Machine-learning estimates, not calculations

Compound, Functional, Remark, Result
PrB6 (111) [Pm-3m]/CsCl (110) [Pm-3m] junction, ML-r2SCAN+rVV10, this method failed a lab check: work of separation, separation work 0.36 J/m²
YBO3 (100) [Cmcm]/TiO2 (110) [P42/mnm] junction, ML-r2SCAN+rVV10, -, separation work 1.43 J/m²
Pm-3m LaB6(111) on Pnma SrCO3(001), ML-r2SCAN+rVV10, this method failed a lab check: work of separation, separation work 0.85 J/m²
HfB2 (0001) [P6/mmm]/MoGe2 (100) [Pnma] junction, ML-r2SCAN+rVV10, -, separation work 4.17 J/m²
Pt2Ge (10-10) [P-62m]/CdS (11-20) [P63mc] junction, ML-r2SCAN+rVV10, this method failed a lab check: work of separation, separation work 1.2 J/m²
Cmcm HfTe5(021) on P42/nmc Nb4O5(100), ML-r2SCAN+rVV10, -, separation work 1.83 J/m²
Mg (0001) [P63/mmc]/SrCN2 (01-12) [R-3m] junction, ML-r2SCAN+rVV10, this method failed a lab check: work of separation, separation work 0.51 J/m²
P42/nmc Nb4O5(100) on F-43m AlP(110), ML-r2SCAN+rVV10, this method failed a lab check: work of separation, separation work 2.36 J/m²
ZnO (11-20) [P63mc]/SiGe (110) [F-43m] junction, ML-r2SCAN+rVV10, -, separation work 2 J/m²
Fd-3m YIr2(110) on Fd-3m ZrMo2(110), ML-r2SCAN+rVV10, -, separation work 5.99 J/m²
PdCoO2 (01-12) [R-3m]/Ge3N4 (10-10) [P31c] junction, ML-r2SCAN+rVV10, this method failed a lab check: work of separation, separation work 1.41 J/m²
NiMnSb (110) [F-43m]/BaTe (100) [Fm-3m] junction, ML-r2SCAN+rVV10, this method failed a lab check: work of separation, separation work 0.71 J/m²
TbMg (100) [Pm-3m]/CaCd2P2 (0001) [P-3m1] junction, ML-r2SCAN+rVV10, this method failed a lab check: work of separation, separation work 2.06 J/m²
Rh (001) on a PdSi (111) substrate, ML-r2SCAN+rVV10, "this method has passed no lab check, and failed one on pairs that react", ideal work of separation (W_sep) 4.41 J/m²
Im-3m Nb(110) on I4/mcm KN3(112), ML-r2SCAN+rVV10, this method failed a lab check: work of separation, separation work 0.78 J/m²
AlB2 (0001) [P6/mmm]/CaGe2O5 (010) [P-1] junction, ML-r2SCAN+rVV10, this method failed a lab check: work of separation, separation work 1.06 J/m²
R-3m HgIn(01-12) on R-3m Bi2GeTe4(0001), ML-r2SCAN+rVV10, this method failed a lab check: work of separation, separation work 0.48 J/m²
K2SiF6 (110) [Fm-3m]/MgAl2O4 (110) [Fd-3m] junction, ML-r2SCAN+rVV10, -, separation work 0.73 J/m²
ZrTe2 (0001) [P-3m1]/Ni3Ge (100) [Pm-3m] junction, ML-r2SCAN+rVV10, -, separation work 1.87 J/m²
P6/mmm HfB2(10-11) on R-3m B6P(10-11), ML-r2SCAN+rVV10, this method failed a lab check: work of separation, separation work 2.91 J/m²
TaSb2 (10-1) [C2/m]/Al4CO4 (010) [Cmc21] junction, ML-r2SCAN+rVV10, this method failed a lab check: work of separation, separation work 0.77 J/m²
Y2BiO2 (101) [I4/mmm]/Pt3Ge2 (100) [Pnma] junction, ML-r2SCAN+rVV10, -, separation work 1.84 J/m²
ScAl3 (111) [Pm-3m]/Si2N2O (100) [Cmc21] junction, ML-r2SCAN+rVV10, this method failed a lab check: work of separation, separation work 2.88 J/m²
FeRh (110) [Pm-3m]/In4Se3 (010) [Pnnm] junction, ML-r2SCAN+rVV10, this method failed a lab check: work of separation, separation work 1.09 J/m²